Zn3Co3O5F7 (C2/m) by ML-r2SCAN+U => shear modulus 49 GPa
Ga4SnSe7 (Pc), temperature: 300 by ML-r2SCAN+rVV10 => mean lattice thermal conductivity with one isotope of each element at 300 K by the Boltzmann equation in r2SCAN 0.99 W/(m K)
amorphous La0.9Nd0.1O0.91P0.39/GaN interface by ML-r2SCAN with hybrid band edges (remark: a learned potential made the glass; this method failed a lab check; 4f levels left out) => electron barrier 0.91 eV
Nb3TeI4Cl3 (P3m1) by ML-HSE06 => estimated band gap 1.44 eV
SrO(100) [Fm-3m]/ZnS(111)A [F-43m] by ML-r2SCAN+rVV10 (remark: this method failed a lab check) => work of separation 1.02 J/m²
BeH2 (Cmce) by ML-r²SCAN => shear modulus 24.6 GPa
NaTa0.5Sb0.5O3/BaTiO3 on GdScO3(001) by an ML model of a dielectric-dependent hybrid with spin–orbit coupling (remark: this method failed a lab check) => hole barrier from the first layer into the second -0.79 eV
SnGeSeS (Pmc21) by ML-G0W0 with spin-orbit coupling => estimated band gap 1.30 eV